ZrV5C6 [C2/m] by ML-r2SCAN -> shear modulus μ 202 GPa
C12H17GaK4O18 [P-1] by ML-r²SCAN+rVV10 -> hole effective mass 19 m0
MgScGaBr6 [P-31c] by ML-r²SCAN+rVV10 -> electron effective mass 3 m0
C11H15ClN4O [P-1] by ML-r²SCAN+rVV10 -> electron effective mass 7 m0
melt-quenched amorphous hafnium yttrium titanium oxide (Hf0.42Y0.3Ti0.28O1.85) by ML-r²SCAN+rVV10 (remark: a learned potential made the glass) -> density ρ 6.8 g cm⁻³
RuO2 (110) deposited on hexagonal CdSe (10-10) by ML-r²SCAN+rVV10 (remark: this method failed a lab check) -> separation work 0.8 J/m^2
U3Cu4Ge4 [Immm], (010) surface by ML-r2SCAN -> work function φ 3.9 eV
AlPd2 [P6/mmm], palladium vacancy migration, path: the easiest by ML-r²SCAN on a learned potential's paths -> migration barrier 1.0 eV
PrB2O4Cl [P2_1] by ML-r²SCAN+rVV10 -> electron effective mass 2.5 m0
NiAs [Pnma] by ML-r²SCAN, quasi-harmonic to first order -> α_V/3 at 300 K (r2SCAN) 13 ppm/°C
melt-quenched amorphous Ge-As-Si-Te-Se (17 at.% As, 17 at.% Si, 13 at.% Te and 8 at.% Se, balance Ge) by ML-r²SCAN+D3 (remark: a learned potential made the glass) -> energy of formation 0.0 eV/atom
YFe11 [I4_1/amd], (112)-oriented surface by ML-r2SCAN -> surface energy γ 2.2 J/m^2
CaMg2N2 [P-3m1], carbon-for-nitrogen substitution (C_N), in the growth that favours it most by ML-r²SCAN with HSE06 band edges (remark: further charges may be stable) -> formation energy (E_F = E_g/2) 2.0 eV
RuAl (110) bonded to ZnTiO3 (0001) (ilmenite type) by ML-r²SCAN+rVV10 (remark: this method failed a lab check) -> ideal work of separation (W_sep) 1.3 J/m^2
LiZnP (110)/Li2Te (111) junction by ML-r²SCAN+rVV10 with HSE06 band edges -> valence band offset E_v(film) − E_v(substrate) 0.8 eV
HfAlAu3 [Pnma] by ML-r2SCAN -> bulk resistivity at room temperature 39 μΩ cm
Cs6Na3Ga3P4N2 [P-1] by ML-HSE06 -> estimated bandgap energy 1.8 eV
Ba2Zn2TeSe3 [C2] by ML-r²SCAN+rVV10 -> bulk elastic modulus 38 GPa
AlAsSb (Sb content 81.25%)/Al0.0625Ga0.9375As0.3125Sb0.6875 heterostructure, (001) orientation, at the in-plane lattice constant of AlAs0.25Sb0.75 by ML-HSE06 + spin-orbit coupling (remark: this method failed a lab check) -> valence band offset E_v(first layer) − E_v(second layer) -0.4 eV
amorphous SiO2/HfO2 with a dipole layer of Nd oxide (10.9×10¹⁴ cations/cm²) by ML-r2SCAN (remark: a learned potential made the glass; this method failed a lab check; the HfO2 is largely crystalline) -> threshold voltage shift -0.57 V
Nb [Im-3m], dilute Rh solute by ML-r2SCAN -> enthalpy of dissolution of the solute from its elemental form -1.4 eV
crystalline MoTaN2 on amorphous SiO2 by ML-r2SCAN (remark: a learned potential made the glass; this method failed a lab check) -> WF_eff 4.7 eV
bilayer NbFeTe4 by ML-r²SCAN+rVV10 (remark: this method failed a lab check) -> interfacial work of separation 0.36 J/m^2
a-SiO2/(Ag,Sr)O_x/a-HfO2 (interlayer with Ag:Sr = 50:50 and 3.6×10¹⁴ cations cm⁻²) by ML-r2SCAN (remark: a learned potential made the glass; this method failed a lab check; the HfO2 is largely crystalline) -> threshold voltage shift -1.17 V
monolayer WSi2N4 on Pd(111) by ML-r²SCAN+rVV10 with HSE06 band edges (remark: this method failed a lab check) -> n-type SBH 1.3 eV
ordered Zr0.75Hf0.25O2 [I-42m], zirconium monovacancy (V_Zr) by ML-r²SCAN with HSE06 band edges (remark: further charges may be stable) -> trap level E_t − E_v (+/0) 1.7 eV
PbHfO3/SrTiO3 on NdScO3(001) by an ML model of a dielectric-dependent hybrid + spin-orbit coupling (remark: this method failed a lab check) -> conduction band offset E_c(second layer) − E_c(first layer) -0.5 eV
AgHgSI [Pmma], Ag_i diffusion, ion charge: 1, path: the easiest by ML-HSE06 on a learned potential's paths -> migration barrier 0.1 eV
BaTh2S5 [P2_1/c], (001)-oriented surface by ML-r²SCAN+rVV10 -> valence band maximum below the vacuum level 5.3 eV
Co2CuSi4W2S2O21 [P21/c] by ML-r²SCAN and HSE06 -> clamped-ion dielectric permittivity ε(∞) 3.0
YAg6Al2 [P4/mmm] by ML-r2SCAN -> E_f -0.2 eV/atom
Al0.1875Ga0.8125As/InAs0.5625P0.4375 on AlAs0.55Sb0.45(110) by ML-HSE06 + spin-orbit coupling (remark: this method failed a lab check) -> conduction band offset E_c(second layer) − E_c(first layer) -0.1 eV